Surrogate-model predictions for possibly hypothetical materials (not first-principles results).

Calculations on Fd-3m Si(111) on I41/a SrAu2O4(110) with ML-r²SCAN+rVV10 with HSE06 band edges yield a ΔEv (film relative to the substrate) of 1.54 eV. Calculations on amorphous Si39S61 with an ML model of a learned potential yield a specific mass of 1.79 g cm⁻³. Calculations on the (100) surface of Li3PaO4 [I4/mmm] with ML-r2SCAN yield a valence band maximum below the vacuum level of 4.76 eV. With ML-r2SCAN, we obtain for Y2BTeSeBr3F2 [C2] an E_form of -2.23 eV/atom.